Rough figures, taken from calculations and perturbed at random

When the O vacancy paired with the O vacancy at nearest-neighbour distance in polar orthorhombic HfO2 is calculated with approximate HSE06, the location of ε(+1/0) above the valence band edge is 4.01 eV. We ran approximate HSE06 on a complex of a Ga atom occupying an Al site and substitutional Mg on the Al sublattice in alpha-Al2O3 and found that its binding energy, neutral complex from neutral partners is 0.06 eV. We ran approximate HSE06 on S on the N sublattice paired with a vacancy left by a missing N atom at nearest-neighbour distance in wurtzite AlN (remark: S_N–v_N(+4) may not be converged) and found that its energy gain upon S_N(+1) + v_N(+3) → S_N–v_N(+4) is -1.08 eV. We ran approximate HSE06 on a nearest-neighbor pair of a V_Si vacancy and a B atom occupying a Si site in 4H-SiC (remark: B_Si–v_Si can rearrange into a lower defect) and found that its location of ε(-1/-2) above the valence band edge is 1.97 eV. When a complex of Hf at a site normally held by Zr and F occupying one O site at nearest-neighbour separation in m-ZrO2 is calculated with approximate HSE06, the +1/0 charge-state transition energy above the VBM is 4.76 eV.